Li16Mg7ZnSn8Te24S8 in C2/m by ML-r²SCAN+rVV10 => bulk elastic modulus 30.5 GPa